Surrogate-model predictions

surrogate r2SCAN+rVV10 gives Im-3m Mo(100) on P63/mmc Ti3AlC2(0001) a work of separation per unit area of 4.25 J/m^2.

surrogate r2SCAN+rVV10 gives the F-43m ZnS(111)A/Fm-3m Mg2Si(111) interface a work of separation per unit area of 1.07 J/m^2.

surrogate r2SCAN+rVV10 gives Im-3m W(110) on P63/m Nb3Te4(10-10) a work of separation per unit area of 2.16 J/m^2.

surrogate r2SCAN+rVV10 predicts that the P63/mmc AgAlO2(10-10)/P63/mmc InGaO3(11-20) interface has a work of separation per unit area of 0.71 J/m^2.

surrogate r2SCAN+rVV10 predicts that the Im-3m Na(100)/Pca21 PtGeSe(010) interface (remark: this method failed a lab check: work of separation) has a work of separation per unit area of 1.32 J/m^2.

surrogate r2SCAN+rVV10 predicts that the YSi(111)/Ca(001) interface (remark: this method has passed no lab check, and failed one on pairs that react) has an interface separation energy of 1.28 J/m^2.

surrogate r2SCAN+rVV10 predicts that Pnma Cr3C(010) on C2/c SrGa4O7(110) (remark: this method failed a lab check: work of separation) has a work of separation per unit area of 2.66 J/m^2.

surrogate r2SCAN+rVV10 predicts that the Fm-3m Pd(110)/P-3m1 Ag2F(01-11) interface has a work of separation per unit area of 2.04 J/m^2.